Formula, Method, Remark, Work of separation W_sep [J/m^2]
2L-TaOsTe4, ML-r2SCAN+rVV10, this method failed a lab check, 0.364